Neural-network predictions for known or invented materials.

Compound	Space group	System	Method	Lattice thermal conductivity (c) [W/(m K)]
Rh2AlFeCu2O7	P-3	at a temperature of 300 K	ML-r2SCAN+U	16